The numbers that follow are not calculations or measurements: all are machine-learned estimates of what the specified method would give. Some random noise has been added.

When Li on Si's site next to Ta on Si's site in diamond cubic Si (Fd-3m) is treated with surrogate HSE06 hybrid DFT, the binding energy Eb (neutral pair from neutral constituents, positive means attraction) is 3.4 eV.
Entry for P on As's site next to interstitial Pt in zinc-blende GaAs (F-43m): surrogate HSE06 hybrid DFT binding energy (positive if they attract) (between neutral defects) = 0.48 eV.
In the case of the Al–Cl complex (Al_i–Cl_i) in diamond-cubic Ge, the binding energy (neutral defects, energy released on pairing) from surrogate HSE06 hybrid DFT is about 0.09 eV.
Surrogate HSE06 hybrid DFT binding energy (positive if they attract) (between neutral defects) for an Al interstitial defect adjacent to H incorporated on the Te sublattice in zinc-blende ZnTe: about 2.27 eV.
